Estimates, from a fitted model

# ML-estimated refraction index; ML-estimated coefficient of thermal expansion [10⁻⁶/K]; ML-estimated band gap energy [electronvolts]
LaAgTeO, 2.80 14.0 2.26
MgCu2F6, 1.49 12.3 4.25
Al₀.₀₆Ga₀.₉₄N, 2.32 4.1 3.45
RbIn2Br7, 1.80 31.0 3.75
Ag₆Se₂BrO₈F, 1.94 20.0 2.42
AsTlO₄, 1.97 9.4 2.87
Ba2Na2W3O12, 1.86 16.2 4.28
NaFe₅O₈, 2.36 10.5 1.98
SrH₂Br₂O₇, 1.68 32.4 5.14
LiHoO₂ (space group Pna2₁), 1.83 11.4 6.16
NaTaFeHO₅, 2.06 10.6 2.19
Mg₂.₈₃Fe₀.₁₇P₂O₈, 1.55 7.3 4.65
KLiMoH4O6, 1.61 27.2 4.39
Na₃RhF₆, 1.46 29.1 3.32
KMgS, 1.93 27.5 2.14
BrCdHoS2, 2.33 12.5 2.86
Na₂CuCl₄H₄O₂, 1.63 23.2 2.98
Na₃Be₃FeF₁₂, 1.34 16.0 4.58
Ba₂Yb₂CrGa₄O₁₄, 1.87 7.3 3.01
KTm(WO₄)₂, 2.03 10.3 4.30
InTmO₃, 1.96 8.0 3.75
CaTeH₄O₆, 1.68 17.5 4.45
Ag₃SeI, 2.81 21.6 0.74
Tl₁.₈₄Ag₀.₁₆SiF₆, 1.57 26.0 4.09
K₃Sb₃H₂O₁₀, 1.70 18.2 3.68
Bi₃Mo₂I₃O₉, 2.53 16.1 1.86
Sr₃La₄Ni₃N₂O₉, 2.27 12.3 1.75
K₅Cs₂LaF₁₀, 1.41 30.3 9.10
Rb₂SiC₃Cl₁₈, 1.63 37.7 5.55
TlCoF₄, 1.69 17.1 3.06
CuH₄NCl₃ (space group P6₃/mmc), 1.78 25.6 3.01
Ba₃Al₂(OH)₁₂ (space group Ia3̄d), 1.63 18.5 5.76